According to ML-r2SCAN, amorphous Co46Ta30P15Si9 (remark: a learned potential made the glass) has an average coordination number of 11.8.